Approximate values from a learned model for possibly hypothetical materials

Calculations on SrLaAuSe3 (space group Cmcm) with ML-r²SCAN and r²SCAN+rVV10 yield a high-frequency relative permittivity of 7.25. With ML-r²SCAN+rVV10, we obtain for GeO14Se2TeW2 (space group #1) a CBM effective mass of 1.64 m₀. With ML-r²SCAN with HSE06's shift, we obtain for amorphous Sb33Ge12Te28S27 (remark: a learned potential made the glass; this method failed a lab check) a predicted Tauc optical gap of 0.82 eV. With ML-r²SCAN+rVV10 with HSE06 band edges, we obtain for Li3PO4(010) (lithiophosphate structure) with a Ba(110) overlayer a Schottky barrier to the conduction band of 2.21 eV. With ML-PBEsol, we obtain for HfN2Sc2 (space group #71) a modulus of elasticity in shear of 110 GPa. With ML-RPBE, we obtain for the (0001) surface of Au5Fe7Sb19Sn (space group #156) an energy of oxygen adsorption with the revised Perdew–Burke–Ernzerhof (RPBE) functional of 1.02 eV. With ML-r²SCAN with HSE06's shift, we obtain for amorphous Si28As25Se47 (remark: a learned potential made the glass; this method failed a lab check) a predicted Tauc optical gap of 1.98 eV. Calculations on Th4Ge3SO (space group C2/m) with ML-HSE06 yield a predicted energy gap of 0.00 eV. Calculations on the (01-15) surface of Bi3Rh4Si (space group R-3m) with ML-r2SCAN yield a work function Φ of 4.27 eV. Calculations on a neutral Sn vacancy in NSnY3 (space group #194) (Sn-rich conditions) with ML-r2SCAN yield a ΔE_f of 3.67 eV. With ML-G0W0 with spin-orbit coupling, we obtain for Ag3Cu3P2S8 (space group P1) a predicted energy gap of 2.12 eV. Calculations on the (01-1) surface of Bi8In3O28Ta3WZn (space group #1) with ML-r2SCAN yield a surface formation energy of 0.87 J m⁻². Calculations on Ag2AlGaS4 (space group #82) with ML-r²SCAN+rVV10 yield a predicted energy gap of 2.02 eV. With ML-r²SCAN+rVV10, we obtain for MoB(112) (α-MoB structure) with an Ir(111) overlayer (remark: this method failed a lab check) an ideal work of separation of 4.84 J m⁻². Calculations on the (01-12) surface of Sn2Te3 (space group #146) with ML-r²SCAN+rVV10 yield an IP of 4.91 eV. Calculations on GaIr2OsP4S4 (space group #1) with ML-HSE06 yield a predicted energy gap of 1.24 eV. With ML-r²SCAN+U, we obtain for the (01-1) surface of Hf3O12Sn2Th (space group #2) (from the bulk band edges) an IP of 7.31 eV. Calculations on Se in Co at 400 K with ML-r2SCAN yield a ΔG_seg (bulk → GB) of -0.83 eV. With ML-r²SCAN+rVV10, we obtain for amorphous In8Ge19Se73 (at.%) (remark: a learned potential made the glass) a mass density of 4.43 g/cc. With ML-HSE06, we obtain for HoK2O8PW (space group #73) (remark: 4f levels left out) a predicted energy gap of 6.40 eV. With ML-r2SCAN, we obtain for C3Cr2Ti2 (space group #26) a heat of formation of -0.48 eV atom⁻¹. Calculations on amorphous (ZrO2)0.605(Al2O3)0.163(TeO2)0.233 with ML-r²SCAN with HSE06's shift (remark: a learned potential made the glass; this method failed a lab check) yield a predicted Tauc optical gap of 4.35 eV. With ML-r2SCAN, we obtain for MgS5SiTi (space group #15) (remark: without LO-TO splitting) a top zone-centre optical mode of 540 cm-1. With ML-r²SCANh, we obtain for SrTe3 (space group P-421m) (remark: without LO-TO splitting) a top zone-centre optical mode of 170 cm-1. Calculations on the (010) surface of CsCeP2S6 (space group P21/c) (from the bulk band edges) with ML-r²SCAN+rVV10 yield an IP of 5.07 eV. With ML-r²SCAN on a learned potential's paths, we obtain for Sr migration by the vacancy mechanism in SrHfO3 (space group Pnma) (charge: 2, path: the easiest) an activation energy for migration of 3.51 eV. Calculations on AgF6PTe3 (space group #12) with ML-r²SCAN and r²SCAN+rVV10 yield a static relative permittivity of 9.8. With ML-r²SCAN+rVV10 with HSE06 band edges, we obtain for R-3m KPrTe2(0001) on R-3m CaGa2As2(10-14) (remark: 4f levels left out) a valence band offset E_v(film) − E_v(substrate) of -1.13 eV. With ML-r2SCAN, we obtain for a stack with a mixed oxide of phosphorus (75%) and strontium (25%) between amorphous SiO2 and amorphous HfO2 (remark: a learned potential made the glass; this method failed a lab check; the HfO2 is largely crystalline) a threshold-voltage change (ΔV_TH) of -0.615 V. With ML-r²SCAN+rVV10, we obtain for C2/m Nb2Se(100) on Imma Zn2SnO4(010) [spinel (110)] (remark: this method failed a lab check) an ideal work of separation of 2.36 J m⁻². Calculations on the (110) surface of H4HgNa2 (space group #82) (from the bulk band edges) with ML-HSE06 yield an IP of 5.59 eV. With ML-HSE06 with spin–orbit coupling, we obtain for the junction between In0.4375Al0.5625As0.5625P0.4375 and MgS (substrate: InP(001)) (remark: this method failed a lab check) a conduction band offset E_c(second layer) − E_c(first layer) of 0.35 eV.